Estimates for ideal, clean interfaces

| compound | method | remark | work of separation [J/m²] |
|---|---|---|---|
| Fm$\bar{3}$m Cu (100)/Fm$\bar{3}$m PmPo (100) | ML-r2SCAN+rVV10 | - | 1.86 |
| Fddd InOF (101)/F$\bar{4}$3m AlSb (110) | ML-r2SCAN+rVV10 | - | 1.52 |
| Pm$\bar{3}$m VIr$_3$ (110)/I4/mmm RbAgO (110) | ML-r2SCAN+rVV10 | this method failed a lab check: work of separation | 1.64 |
| Fm-3m NdS(100) on F-43m CdTe(100) | ML-r2SCAN+rVV10 | this method failed a lab check: work of separation | 0.73 |
| P63/mmc AlTi4N3(0001) on Fm-3m PrH2(111) | ML-r2SCAN+rVV10 | - | 2.41 |
| Cmcm TlI (001)/Pca2$_1$ HfO$_2$ (110) | ML-r2SCAN+rVV10 | - | 0.72 |
| P-6m2 LiPd(10-10) on P-1 CaGe2O5(100) | ML-r2SCAN+rVV10 | this method failed a lab check: work of separation | 0.95 |
| Im$\bar{3}$m Ta (110)/Fd$\bar{3}$m Fe$_3$O$_4$ (110) | ML-r2SCAN+rVV10 | - | 3.66 |
| Pm$\bar{3}$m LaZn (110)/Fd$\bar{3}$m HfMo$_2$ (110) | ML-r2SCAN+rVV10 | - | 3.3 |
| P-3m1 Mg3Sb2(10-11) on Pbcm PbO(100) | ML-r2SCAN+rVV10 | - | 0.35 |
| I$\bar{4}$3d Y$_2$C$_3$ (110)/P$\bar{6}$m2 WC (10$\bar{1}$0) | ML-r2SCAN+rVV10 | - | 3.19 |
| Li (110) in contact with HfGeO$_4$ (001) | ML-r2SCAN+rVV10 | this method failed a lab check: a work of adhesion's change between two substrates | 2.56 |